Calculated results with some random noise added

monoclinic HfO2, first-neighbour pair formed by Sr occupying one Hf site and W at a site normally held by Hf
functional: approximate HSE06
remark: the host may rearrange around Sr_Hf(0)
binding energy in the neutral charge state: 5.33 eV